Properties predicted by machine learning for known or invented materials (not calculations):

Calculations on Yb7Fe4InGe12 in P4/m with ML-DFT-r2SCAN yield a lowest plasma frequency of 1.20 eV.